Surrogate-model predictions

We ran estimated HSE on N on O's site next to Sc on Hf's site in monoclinic HfO2 [P21/c] (remark: shallow levels aren't counted) and found that its (5+/4+) thermodynamic transition level above the valence band edge is 0.36 eV.